This document contains no calculations or measurements, only machine-learned estimates of what each named method would give. Some random noise has been added.

Property: binding energy E<sub>b</sub> (neutral pair from neutral constituents, energy released on pairing); system: the complex formed by an interstitial cobalt atom and an iron atom occupying a zinc lattice site in monoclinic InGaZnO<sub>4</sub> (P2/m, #10, alloy in an ordered configuration); ML-HSE06 value: 0.33 eV.
With ML-HSE06, the binding energy (neutral pair from neutral constituents, positive = bound) for the Sc-vacancy pair (Sc_W–V_W) in 2H-tungsten diselenide is 0.4 eV.
For the binding energy Eb for neutral pair from neutral constituents (positive if bound) for the oxygen-tantalum pair (O_S–Ta_i) in molybdenite (molybdenum disulfide) (P6_3/mmc, #194), the ML-HSE06 value is 1.4 eV.
The value we adopt for the ML-HSE06 binding energy E_b (neutral defects, positive = bound) of a N–Sb defect pair (N_C–Sb_C) in 4H-CSi is about 1.3 eV.
For the complex formed by a substitutional Pd impurity at the Si site and the Si vacancy in zinc-blende silicon carbide, the complex binding energy (positive if bound) for neutral pair from neutral constituents expected from ML-HSE06 is 1.23 eV.
The Eb for neutral pair from neutral constituents (energy released on pairing) for the S(O)–C(Si) pair in alpha-quartz SiO2, according to ML-HSE06, is 1.92 eV.
Checked the ML-HSE06 binding energy (positive if they attract) (between neutral defects) for a pair made of hafnium incorporated on the tungsten sublattice and interstitial chlorine in 2H-Se2W (P63/mmc) and got 0.84 eV.
